Neural-network predictions (not calculations):

orthorhombic ScAlN2(110) [wurtzite (10-10)] with a tetragonal Sr2ZnN2(001) overlayer | ML-r2SCAN+rVV10 (remark: this method failed a lab check) | interfacial work of separation: 1.47 J m⁻²
cubic VH2(111) with a tetragonal Ir3Si(101) overlayer | ML-r2SCAN+rVV10 (remark: this method failed a lab check) | interfacial work of separation: 3.37 J m⁻²
R-3m CuAlO2(01-12) on P63/mmc Ru(0001) | ML-r2SCAN+rVV10 (remark: this method failed a lab check) | interfacial work of separation: 1.86 J m⁻²
cubic SrTe(100) with a rhombohedral CaCN2(01-12) overlayer | ML-r2SCAN+rVV10 (remark: this method failed a lab check) | interfacial work of separation: 0.43 J m⁻²